Surrogate-model predictions

1. HfO2 [Pca21], Cd on Hf's site next to Mg on Hf's site: surrogate HSE06 (remark: shallow levels aren't counted) trap level Et − Ev (2-/4-) 1.86 eV
2. molybdenite (MoS2) [P63/mmc], lutetium–rhenium complex (Lu_Mo–Re_Mo): surrogate HSE06 (remark: shallow levels aren't counted) acceptor ionization energy (0/1-) 1.41 eV
3. beta-Ga2O3, carbon–zirconium complex (C_Ga–Zr_Ga): ML-predicted HSE06 pair binding energy (C_Ga^{•} + Zr_Ga^{•} + 2 e⁻ -> (C_Ga–Zr_Ga)^{×}, energy released on pairing) 0.48 eV
4. zinc-blende GaP [F-43m], Re on Ga's site next to interstitial Mn: estimated HSE06 (remark: shallow levels aren't counted) trap level Et − Ev (2+/1+) 0.44 eV
5. rhombohedral LiTaO3, Fe_i migration, neutral charge state: ML-predicted r²SCAN migration barrier 0.85 eV
6. low quartz (SiO2), yttrium–oxygen complex (Y_Si–O_i): ML-estimated HSE06 pair binding energy (Y_Si^{×} + O_i^{•} -> (Y_Si–O_i)^{•}, energy released on pairing) 2.17 eV
7. α-Al2O3, manganese–oxygen complex (Mn_Al–O_Al): estimated HSE06 (remark: shallow levels aren't counted) trap depth Ec − Et (4+/3+) 8.08 eV
8. ZnTe, Mg_i migration, 2+ charge state: ML-r²SCAN migration barrier 0.74 eV
9. rutile SnO2, diffusion of the Be_Sn-V_Sn complex, 6- charge state: ML-r²SCAN migration barrier 1.76 eV
10. wurtzite AlN [P63mc], Sc on Al's site next to interstitial Cr: ML-predicted HSE06 (remark: shallow levels aren't counted) acceptor ionization energy (0/1-) 5.22 eV
11. diamond cubic Si [Fd-3m], P on Si's site next to interstitial Fe: ML-HSE06 (remark: shallow levels aren't counted) trap level Et − Ev (1+/0) 1.12 eV
12. 2H-WS2 [P63/mmc], O on S's site next to Zr on W's site: ML-estimated HSE06 pair binding energy (EF = Ev + Eg/2, energy released on pairing) 0.44 eV